Surrogate-model predictions

At the estimated r²SCAN+rVV10 level, a monoclinic Pt₆Si₅ (001)/cubic Pt (111) junction shows a separation work of 4.59 J m⁻².

At the estimated r²SCAN+rVV10 level, a cubic CsBr (110)/orthorhombic PbZrO₃ (100) junction shows a separation work of 0.61 J m⁻².

According to estimated r²SCAN+rVV10, a tetragonal Nb₃Si₂ (100)/cubic Th (110) junction has a separation work of 3.18 J m⁻².

According to estimated r²SCAN+rVV10, a cubic Nb₃Au (100)/hexagonal HfB₂ (112̄0) junction has a separation work of 4.99 J m⁻².